Estimates, from a fitted model

Ni1 Sb1 U1 has a room-temperature ML-estimated volume per atom of 21 Å³. Cs2 O10 U2 W1 has an ML-estimated average volume per atom of 17.3 Å³.